A fitted model's guesses for known or invented materials (not calculations):

| Formula | Method | Specific mass [g/cm^3] |
|---|---|---|
| a-Pd7S41Se52 | an ML model of a learned potential | 3.39 |
| a-As0.5Se0.5 | an ML model of a learned potential | 4.28 |
| amorphous As61S39 | an ML model of a learned potential | 3.50 |
| amorphous Ge27Ga10S63 | an ML model of a learned potential | 2.93 |